Estimated by a model fitted to DFT

crystal	symmetry	case	theory	remark	result
monoclinic HfO2	P21/c	Cu on Hf's site next to a vacancy of Hf	ML-estimated HSE06	shallow levels aren't counted	(0/-) CTL above the VBM 0.97 eV
bixbyite In2O3	Ia-3	Na on In's site next to interstitial Li	estimated HSE06	-	binding energy of the complex for Fermi level at the host's own trapped hole's level (positive means attraction) 0.26 eV
3C-silicon carbide	-	Be–O defect pair (Be_Si–O_i)	estimated HSE06	shallow levels aren't counted	(0/-) CTL below the CBM 1.06 eV
2H-tungsten diselenide	-	Cl–F defect pair (ClSe–FSe)	estimated HSE06	-	binding energy of the complex for neutral pair from neutral constituents (positive means attraction) 0.77 eV
hexagonal zinc oxide	P63mc, #186	Re diffusing interstitially, wurtzite, triply positive	ML-estimated HSE06	-	migration barrier 1.41 eV
monoclinic ordered Hf0.5Zr0.5O2	Pc, #7	Be–Fe defect pair (Be_Zr–Fe_i), alloy in an ordered configuration	surrogate HSE06	-	binding energy of the complex for Be_Zr^2- + Fe_i^+ -> (Be_Zr-Fe_i)^- (positive means attraction) 1.54 eV
rutile titanium dioxide	P42/mnm, #136	Se–Sn defect pair (SeO–SnTi)	surrogate HSE06	-	binding energy of the complex for EF = Ev + Eg/2 (positive means attraction) -0.07 eV
Si2N2O	Cmc21	C on N's site next to Ga on O's site	ML-estimated HSE06	-	binding energy of the complex for C_N^- + Ga_O^- -> (C_N-Ga_O)^2- (positive means attraction) -0.36 eV